Output of a DFT surrogate for possibly hypothetical materials (not calculations):

Sn(100) on NaCl(001) (rock salt structure)
functional: ML-r²SCAN+rVV10
remark: this method failed a lab check
work of separation: 0.25 J/m²

In(101) on Pt2Si(100) (ThH2 structure)
functional: ML-r²SCAN+rVV10
remark: this method failed a lab check
work of separation: 2.18 J/m²

film of iron(110) on lithium oxide (111)
functional: ML-r²SCAN+rVV10
remark: this method failed a lab check
work of separation: 0.77 J/m²

film of copper(111) on C54-type titanium disilicide (111)
functional: ML-r²SCAN+rVV10
remark: this method failed a lab check
work of separation: 2.76 J/m²